Properties predicted by machine learning for known or invented materials

When P63/mmc Cr2AlC(0001) on R32 Ni3S2(21-31) is calculated with ML-r²SCAN+rVV10 (remark: this method failed a lab check), the work of separation is 3.6 J/m².